Machine-learning estimates for possibly hypothetical materials (not simulated directly)

* CuSiAsS [R3m]: ML-r²SCAN abs(dh) 0.50 pC/N
* HgGe4P2S9 [Cmc21]: ML-r2SCAN+rVV10 and r2SCAN abs(dh) 10.40 pC/N